Surrogate-model predictions

According to ML-estimated r2SCAN, N substituting F and migrating via a F vacancy in charge state -1 in fluorite CaF2 has a migration barrier of 1.51 eV. At the surrogate r2SCAN level, migration of interstitial P in SiC [F-43m] (3C, charge 0) shows a migration barrier of 1.6 eV.